Estimated by a model fitted to DFT

ML-predicted r2SCAN+rVV10 run on Co₂FeAl (100) on an AgLaOS (001) substrate (remark: this method failed a lab check: work of separation) finished: work of separation W_sep = 2.16 J m⁻²
ML-predicted r2SCAN+rVV10 run on P63/m Ti3Se4(10-10) on Pm-3m Sr3SnO(100) finished: work of separation W_sep = 1.34 J m⁻²
ML-predicted r2SCAN+rVV10 run on Pm-3m BaMoO3(110) on Pm-3m Ti3InN(110) finished: work of separation W_sep = 3.38 J m⁻²
ML-predicted r2SCAN+rVV10 run on P21/m Bi2In4S9(001) on Fm-3m PbSe(110) finished: work of separation W_sep = 0.58 J m⁻²